Calculated results with some random noise added

## monoclinic HfO2, first-neighbour pair formed by the Ti-on-Hf substitution and substitutional Lu on the Hf site
approximate HSE06 results
transition level for -1/-2 relative to the VBM: 3.69 eV

## Al2O3, Mg substituting Al and migrating via a Al vacancy in the -4 charge state, θ-phase
approximate r2SCAN results
kinetic barrier to long-range diffusion (along [0 1 0]): 2.64 eV